Estimates, from a fitted model

Each compound, then its ML-estimated fundamental gap [electron volts]
PbHf0.9Ti0.1O3 [R3c] = 3.69
Be$_{0.1}$Cd$_{0.9}$Se = 1.95
CuSbZr$_{2}$S$_{6}$ = 1.21
Na$_{2.92}$Au$_{0.08}$As = 0.97
Al$_{0.05}$Ga$_{0.95}$Sb = 0.78
NaFe(TeO$_{4}$)$_{2}$ = 2.39
Ba2ZnP2 = 1.28
Eu$_{4}$C$_{2}$N$_{4}$ClF$_{4}$ [#114] = 2.60